Surrogate-model predictions

When Pm-3m SrHg (100) on top of P6_322 Ni3N (0001) is calculated with ML-estimated r2SCAN+rVV10, the work of separation is 3.08 J/m².